Learned estimates of DFT results for materials that may not exist (not calculations)

Task: estimate the ML-r2SCAN with HSE06 band edges result for a F_O center in W2O4(P2O7) (#62) (remark: further charges may be stable).
Answer: transition level above valence band (+1/0) 3.16 eV